Q: What does ML-r2SCAN give for Co₄YCaP₄ [No. 3]?
A: The stiffness matrix element C66 is 99.7 GPa.

Q: What does ML-r2SCAN+U give for Cu₄Cr₂Nb₂BaO₁₇ [No. 44]?
A: The stiffness matrix element C66 is 50.0 GPa.

Q: What does ML-r2SCAN give for SrCaH2F2 [Pnma]?
A: The stiffness matrix element C66 is 33.2 GPa.

Task: estimate the ML-r2SCAN+rVV10 result for TiNi₅Te₂ [No. 139].
Answer: stiffness matrix element C66 59.1 GPa